Estimated by a model fitted to DFT

the Co2FeGa(100)/Pt2Si3(0001) interface was studied in estimated r2SCAN+rVV10, where its work of separation equals 3.52 J m⁻². Within estimated r2SCAN+rVV10, Al(111) on Ca-ended CaSnO3(010) (orthorhombic perovskite structure) (remark: this method failed a lab check: a work of adhesion's change between two substrates) is found to have a work of separation of 1.3 J m⁻². VC(110) covered by Ca(111) was studied in estimated r2SCAN+rVV10 (remark: this method has passed no lab check, and failed one on pairs that react), where its work of separation equals 3.17 J m⁻². Within estimated r2SCAN+rVV10, Pbam Ti9Se2(010) on Fm-3m BaTe(100) (remark: this method failed a lab check: work of separation) is found to have a work of separation of 0.9 J m⁻². Within estimated r2SCAN+rVV10, the LuIr2(111)/Ag2GeO3(010) interface (remark: this method failed a lab check: work of separation) is found to have a work of separation of 3.75 J m⁻². Ce(111) on Ta-ended Ta2N(0001) (ε-Fe2N structure) was studied in estimated r2SCAN+rVV10 (remark: this method has passed no lab check, and failed one on pairs that react), where its work of separation equals 3.48 J m⁻². Within estimated r2SCAN+rVV10, the Ag2F(10-10)/Ta2Si(211) interface is found to have a work of separation of 2.75 J m⁻². the RuSi(100)/SnSe(010) (Cmcm) interface was studied in estimated r2SCAN+rVV10, where its work of separation equals 1.37 J m⁻². Fm-3m TbN(100) on P63mc CdBr2(0001) was studied in estimated r2SCAN+rVV10, where its work of separation equals 0.42 J m⁻². Within estimated r2SCAN+rVV10, the Mo(110)/CuAlSe2(110) interface (remark: this method failed a lab check: work of separation) is found to have a work of separation of 2.35 J m⁻². Pm-3n Nb3Ge(110) on R-3m RbSmS2(10-14) was studied in estimated r2SCAN+rVV10 (remark: this method failed a lab check: work of separation), where its work of separation equals 1.73 J m⁻². Within estimated r2SCAN+rVV10, the TbHg(100)/Sn(110) interface is found to have a work of separation of 2.41 J m⁻².